- B6H2K2N2O4 (space group Pnma): ML-r²SCAN+rVV10 estimated least direct gap slope with log volume -0.2 eV
- MgWB4 (space group P6/mmm): ML-DFT (r2SCAN) sunlight absorbed by an opaque piece 43 %
- Ti2Mo3MnGa2 (space group C2/m): ML-DFT (r2SCAN) lead of parallel spins over the best other order -22 meV per magnetic atom
- ScMnAl3Cr3 (space group Pmmn): ML-DFT (r2SCAN) rms Fermi velocity 2.4 ×10⁵ m/s
- Ca2Sc9TiNi4W2 (space group Cmcm): ML-DFT (r2SCAN) interband ε2 (3 eV) 12
- Na3FeTh2Se6 (space group C2/m): ML-r²SCAN+rVV10 distance to the next conduction band of its spin 0.2 eV
- LuVO4 (space group I41/amd), I on O's site: ML-hybrid DFT (HSE06) (remark: further charges may be stable) transition level below conduction band (+1/0) 1.3 eV
- NbTaMoCo (space group F-43m): ML-DFT (r2SCAN) wavelength (dip in reflectance) 562 nm
- cobalt phosphosulphide (CoPS) (space group Pnma), (100) facet, from the bulk band edges: ML-DFT (r2SCAN) electron affinity 4.7 eV
- Cs2GeSe3 (space group P-1): ML-r²SCAN+rVV10 and r²SCAN hole polaron binding 78 meV
- Ca2GaZn (space group Pbcn): ML-DFT (r2SCAN) universal anisotropy index 0.8
- CaY2Se4 (space group P4/nbm): ML-r²SCAN+rVV10 Debye temperature of the mean phonon frequency 267 K